Estimated by a model fitted to DFT

At the ML-estimated HSE06 level, Sn on the Al site beside a N_O substitution in alpha-Al2O3 (R-3c) shows a binding energy associated with N_O(0) + Sn_Al(+1) → N_O–Sn_Al(+1) of 0.31 eV.